Estimated by a model fitted to DFT

| Compound | Theory | Remark | Work of separation W_sep [J/m2] |
|---|---|---|---|
| P63/mmc Os(10-10) on F-43m ZnSe(100) | ML-predicted r2SCAN+rVV10 | this method failed a lab check: work of separation | 2.11 |
| TaIrTe4(001) [Pmn21]/ScPt3(110) [Pm-3m] | ML-predicted r2SCAN+rVV10 | - | 1.82 |
| Pb(100) [Fm-3m]/Na2Te(110) [Fm-3m] | ML-predicted r2SCAN+rVV10 | this method failed a lab check: work of separation | 0.42 |
| Cu3Al(021) [Pmmn]/Ga2Te5(101) [I4/m] | ML-predicted r2SCAN+rVV10 | this method failed a lab check: work of separation | 1.11 |
| PtAl(110) [P213]/Pt3Si(10-1) [C2/m] | ML-predicted r2SCAN+rVV10 | - | 3.46 |
| Li3P(10-10) [P63/mmc]/Li3As(10-10) [P63/mmc] | ML-predicted r2SCAN+rVV10 | - | 1.27 |
| GaSe(0001) [P-6m2]/BaO2(110) [I4/mmm] | ML-predicted r2SCAN+rVV10 | - | 0.32 |
| Fm-3m VH2(110) on Ama2 Sr2GeSe4(100) | ML-predicted r2SCAN+rVV10 | this method failed a lab check: work of separation | 0.79 |
| PdTe(10-10) [P63/mmc]/HgIn(01-12) [R-3m] | ML-predicted r2SCAN+rVV10 | - | 1.12 |
| PtSi(100) [Pnma]/Co(100) [Fm-3m] | ML-predicted r2SCAN+rVV10 | - | 3.55 |
| Ba2ZrO4(110) [I4/mmm]/RbErO2(0001) [R-3m] | ML-predicted r2SCAN+rVV10 | - | 0.23 |
| AgLaOS(001) [P4/nmm]/KO(111) [Cmce] | ML-predicted r2SCAN+rVV10 | - | 0.85 |